Rough figures, taken from calculations and perturbed at random

Crystal  Symmetry  System  Functional  Remark  Result
hafnium dioxide  P2<sub>1</sub>/c  titanium diffusing interstitially, monoclinic, net charge +4  approximate r²SCAN  -  energy barrier for migration along [1 0 1] 2.91 eV
wurtzite GaN  P63mc  Sn on Ga's site next to interstitial H  approximate HSE06  -  (2+/0) defect level below the bottom of the conduction band 0.77 eV
α-Al2O3  R-3c  C on O's site next to Cl on O's site  approximate HSE06  C_O–Cl_O(+5) may not be converged; the host may rearrange around C_O–Cl_O(+5); C_O(+4) may not be converged  association energy (C<sub>O</sub><sup>4+</sup> + Cl<sub>O</sub><sup>1+</sup> → (C<sub>O</sub>-Cl<sub>O</sub>)<sup>5+</sup>, positive means attraction) -0.91 eV
zinc-blende GaAs  F-43m  Si on As's site next to interstitial Li  approximate HSE06  -  association energy (neutral defects, positive means attraction) 1.91 eV
monoclinic zirconium oxide  -  Nb<sub>Zr</sub>–N<sub>O</sub>  approximate HSE06  -  association energy (N<sub>O</sub><sup>1-</sup> + Nb<sub>Zr</sub><sup>1-</sup> → (N<sub>O</sub>-Nb<sub>Zr</sub>)<sup>2-</sup>, positive means attraction) 0.22 eV
rutile germanium oxide  P4<sub>2</sub>/mnm  Ga<sub>Ge</sub>–Ga<sub>Ge</sub>  approximate HSE06  -  (1-/2-) defect level above the top of the valence band 0.13 eV
diamond cubic elemental silicon  Fd-3m  Se<sub>Si</sub>–Au<sub>Si</sub>  approximate HSE06  -  association energy (Au<sub>Si</sub><sup>1-</sup> + Se<sub>Si</sub><sup>0</sup> → (Au<sub>Si</sub>-Se<sub>Si</sub>)<sup>1-</sup>, positive means attraction) 1.79 eV
4H-SiC  P63mc  F on C's site next to interstitial F  approximate HSE06  at or just beyond a band edge in HSE06  (0/1-) defect level above the top of the valence band 3.01 eV
hafnium orthosilicate  I4<sub>1</sub>/amd  P<sub>Si</sub>–Al<sub>Si</sub>  approximate HSE06  Al_Si–P_Si(-4) has rearranged away from the named sites; some electrons of Al_Si–P_Si(-4) may be the host's own; some electrons of P_Si(-3) may be the host's own  association energy (Al<sub>Si</sub><sup>1-</sup> + P<sub>Si</sub><sup>3-</sup> → (Al<sub>Si</sub>-P<sub>Si</sub>)<sup>4-</sup>, positive means attraction) -0.38 eV
β-gallia  C2/m  V<sub>Ga</sub>–Si<sub>Ga</sub>  approximate HSE06  Si_Ga–v_Ga can rearrange into a lower defect; v_Ga can rearrange into a lower defect  association energy (Si<sub>Ga</sub><sup>1+</sup> + V<sub>Ga</sub><sup>3-</sup> → (Si<sub>Ga</sub>-V<sub>Ga</sub>)<sup>2-</sup>, positive means attraction) 1.43 eV
2H-tungsten disulphide  -  O<sub>S</sub>–C<sub>S</sub>  approximate HSE06  -  association energy (C<sub>S</sub><sup>2-</sup> + O<sub>S</sub><sup>0</sup> → (C<sub>S</sub>-O<sub>S</sub>)<sup>2-</sup>, positive means attraction) 0.03 eV
alpha-beryllia  -  V<sub>Be</sub>–B<sub>Be</sub>  approximate HSE06  -  association energy (Fermi energy at the valence band edge, positive means attraction) -0.36 eV
carbon  Fd-3m  P<sub>C</sub>–As<sub>C</sub>  approximate HSE06  As_C–P_C(-2) has rearranged away from the named sites; the host may rearrange around As_C–P_C(-2)  association energy (As<sub>C</sub><sup>0</sup> + P<sub>C</sub><sup>0</sup> + 2 e⁻ → (As<sub>C</sub>-P<sub>C</sub>)<sup>2-</sup>, positive means attraction) 3.47 eV
α-quartz silicon dioxide  P3<sub>2</sub>21  K<sub>i</sub>–C<sub>O</sub>  approximate HSE06  C_O–K_i(+2) may not be converged  (2+/1+) defect level below the bottom of the conduction band 5.88 eV
wurtzite ZnO  P63mc  N on O's site next to interstitial Li  approximate HSE06  -  association energy (neutral defects, positive means attraction) 1.95 eV
hafnium zirconate  Pc  V<sub>O</sub>–N<sub>O</sub>, compositionally ordered alloy  approximate HSE06  a level of N_O–v_O may be missing  (1-/2-) defect level above the top of the valence band 5.18 eV
indium gallium zinc oxide  P2/m  F<sub>i</sub>–Al<sub>Zn</sub>, compositionally ordered alloy  approximate HSE06  the host may rearrange around Al_Zn–F_i(+1); F_i can rearrange into a lower defect  association energy (Fermi energy at the valence band edge, positive means attraction) -0.43 eV
wurtzite AlN  P63mc  Ga on Al's site next to a vacancy of Al  approximate HSE06  Ga_Al–v_Al can rearrange into a lower defect; v_Al can rearrange into a lower defect  association energy (Ga<sub>Al</sub><sup>0</sup> + V<sub>Al</sub><sup>3-</sup> → (Ga<sub>Al</sub>-V<sub>Al</sub>)<sup>3-</sup>, positive means attraction) 0.11 eV
cubic Y2O3  Ia-3  Ge on Y's site next to N on O's site  approximate HSE06  -  association energy (Ge<sub>Y</sub><sup>1+</sup> + N<sub>O</sub><sup>0</sup> → (Ge<sub>Y</sub>-N<sub>O</sub>)<sup>1+</sup>, positive means attraction) 1.3 eV
bixbyite indium sesquioxide  -  V<sub>In</sub>–Si<sub>In</sub>  approximate HSE06  -  association energy (neutral defects, positive means attraction) 1.47 eV